Output of a DFT surrogate for known or invented materials.

monolayer SnS2 on Cu(100); ML-r²SCAN+rVV10 with HSE06 band edges (remark: this method failed a lab check); electron barrier: 0.47 eV
NiTe<sub>2</sub>/ML MoSSe (S side down); ML-r²SCAN+rVV10 with HSE06 band edges (remark: this method failed a lab check); electron barrier: 0.40 eV
monolayer Sb2Te3 on IrO2(110); ML-r²SCAN+rVV10 with HSE06 band edges (remark: this method failed a lab check); electron barrier: 0.07 eV
Os(10-10)/ML α-In<sub>2</sub>Se<sub>3</sub> (tetrahedral In down); ML-r²SCAN+rVV10 with HSE06 band edges (remark: this method failed a lab check); electron barrier: 0.22 eV